ML estimates for possibly hypothetical materials (not simulated directly)

According to ML-r2SCAN+U, GaClF6(10-14) (No. 148) (from the bulk band edges) has an ionization energy of 9.88 eV.
According to ML-DFT (r2SCAN), VAg3Ba2S6(100) (No. 15) (from the bulk band edges) has an ionization energy of 4.77 eV.
According to ML-DFT (r2SCAN), the (101) surface of RaBe2As2 (I4/mmm) (from the bulk band edges) has an ionization energy of 4.02 eV.
At the ML-DFT (r2SCAN) level, arsenopyrite-type RuSbS(10-1) (from the bulk band edges) shows an ionization energy of 5.03 eV.
At the ML-hybrid DFT (HSE06) level, Au2MgO4(112) (No. 88) (from the bulk band edges) shows an ionization energy of 7.87 eV.
According to ML-hybrid DFT (HSE06), the (131) surface of Ga2O3 (C2/c) (from the bulk band edges) has an ionization energy of 8.49 eV.
At the ML-r2SCAN+U+rVV10 level, MnN2O4·2H2O(001) (No. 15) (from the bulk band edges) shows an ionization energy of 6.24 eV.
At the ML-DFT (r2SCAN) level, ordered Ga0.5Al0.5P(11-20) (No. 160) (from the bulk band edges) shows an ionization energy of 5.69 eV.
At the ML-hybrid DFT (HSE06) level, SnNiAg2O4(001) (No. 10) (from the bulk band edges) shows an ionization energy of 5.00 eV.
According to ML-hybrid DFT (HSE06), TaCs2F7(510) (No. 15) (from the bulk band edges) has an ionization energy of 9.67 eV.
According to ML-DFT (r2SCAN), InSc3Lu8N12(101) (No. 122) (from the bulk band edges) has an ionization energy of 3.64 eV.
At the ML-DFT (r2SCAN) level, SnLa2O2S3(011) (No. 62) (from the bulk band edges) shows an ionization energy of 5.14 eV.
According to ML-r2SCAN+rVV10, CdSrS2(11-20) (No. 166) (from the bulk band edges) has an ionization energy of 5.04 eV.
At the ML-r2SCAN+rVV10 level, the (010) surface of Si2Br3O5F13 (P212121) (from the bulk band edges) shows an ionization energy of 9.34 eV.
At the ML-DFT (r2SCAN) level, ordered Hf0.5Ti0.5O2(101) (No. 88) (from the bulk band edges) shows an ionization energy of 6.40 eV.
At the ML-DFT (r2SCAN) level, GaSmO3(10-14) (No. 167) (from the bulk band edges) (remark: 4f levels left out) shows an ionization energy of 7.11 eV.